ML-r²SCAN+rVV10 predicts that amorphous Hf0.62Y0.17La0.14Si0.07O1.845 (remark: a learned potential made the glass) has a Young's modulus (Y) of 124 GPa.
ML-r²SCAN+rVV10 predicts that amorphous SiBOxNy (Si:B = 89:11, O:N = 14:86) (remark: a learned potential made the glass) has a Young's modulus (Y) of 233 GPa.